## Ga0.8Hf0.2N1.5–Si interface
ML-r2SCAN with hybrid band edges results
remark: a learned potential made the glass; this method failed a lab check
electron tunneling barrier: 0.04 eV

## IrMn2RhSi2Ti2 (space group P-4m2)
ML-r²SCAN results
effective mass of a hole (m*_h): 0.51 m₀

## Al3Pd4Sr4 (space group C2/c)
ML-r²SCAN results
heat of formation: -0.66 eV per atom

## Ca3Mg5S8 (space group R-3m)
ML-r²SCAN results
static dielectric constant κ: 14.2

## CaAgAs (space group Pnma), Y on Ca's site
ML-r2SCAN with HSE06 band edges results
remark: further charges may be stable
transition level ε(+/0) measured from the VBM: 0.35 eV

## N6H14O9 (space group Ama2)
ML-r2SCAN+rVV10 results
average electron effective mass: 7.3 m₀

## CdCl6Mg2(001) surface (space group C2/m)
ML-r2SCAN+rVV10 results
ionization potential: 8.19 eV

## GaSb0.375As0.625/In0.5Al0.5As0.375P0.625 heterojunction (substrate: In0.5625Al0.4375As(001))
ML-HSE06+SOC results
remark: this method failed a lab check
valence band offset E_v(GaAs0.625Sb0.375) − E_v(In0.5Al0.5As0.375P0.625): 0.78 eV

## In(101)–1L WSe2 interface
ML-r2SCAN+rVV10 results
unrelaxed work of adhesion: 0.39 J/m2

## AgRh4Zn(110) surface (space group P4/nbm)
ML-r²SCAN results
work function Φ: 4.69 eV

## BaGe deposited on AlN(0001)
ML-r2SCAN with HSE06 band edges results
remark: this method failed a lab check
φ_Bn: 1.57 eV

## Mg–Sr–Ta–O–N glass (23.5 at.% Mg, 15.2 at.% Sr, 7.4 at.% Ta, 47.4 at.% O and 6.5 at.% N)
an ML model of a learned potential results
density ρ: 4.55 g cm⁻³

## Al–Si–La–O glass (19.5 at.% Al, 12.4 at.% Si, 5.6 at.% La and 62.5 at.% O)
ML-r²SCAN results
remark: a learned potential made the glass
formation energy E_f: -3.16 eV per atom

## AuIn2 deposited on InGaAs2(110)
ML-r2SCAN with HSE06 band edges results
remark: this method failed a lab check
φ_Bn: 0.09 eV

## In2Se5 (space group C2/m)
ML-r2SCAN+rVV10 results
effective mass of a hole (m*_h): 0.76 m₀

## Ir9RhV2 (space group P4/mmm)
ML-r²SCAN results
unscreened plasma frequency: 5.26 eV

## Cd2OS (space group Pna2_1), temperature: 300
ML-r²SCAN results
lattice contribution to the thermal conductivity at 300 K (directional average, single isotope per element, r2SCAN + BTE): 4.1 W/mK

## Nb0.8Y0.2O2.3–InSb interface
ML-r2SCAN with hybrid band edges results
remark: a learned potential made the glass; this method failed a lab check
electron tunneling barrier: 1.96 eV

## In2H21C6N13O5 (space group Pnnm)
ML-r2SCAN+rVV10 results
effective mass of a hole (m*_h): 5.5 m₀

## KMo2O5 (space group P-1)
ML-r²SCAN results
estimated band gap: 0.04 eV

## Hf–Si–O–N glass (23.8 at.% Hf, 11.2 at.% Si, 55.3 at.% O and 9.8 at.% N)
ML-r²SCAN results
remark: a learned potential made the glass
zero-frequency dielectric constant: 14.4

## In3USn2S6 (space group C2/m)
ML-r2SCAN+rVV10 results
heat of formation: -0.77 eV per atom

## H18S16Se3 (space group P2_1)
ML-r2SCAN+rVV10 results
heat of formation: -0.16 eV per atom

## Pm-3m SrMg(100)/R-3m Bi2Se3(0001) interface
ML-r2SCAN+rVV10 results
remark: this method failed a lab check
work of separation: 2.04 J/m2